| crystal | space group | method | result |
|---|---|---|---|
| MgMnCl6 | C2 | ML-r²SCAN+U+rVV10 and HSE06 | low-frequency dielectric constant 6.29 |
| SrNdMnSbO6 | Pc | ML-r²SCAN+U | conduction-band effective mass 0.51 m₀ |